Neural-network predictions for materials that may not exist (not simulated directly)

At the ML-r²SCAN level, Ba₇CrHg₁₄Pd₁₇ (space group I4mm) shows a plasma energy ħω_p of 2.52 eV.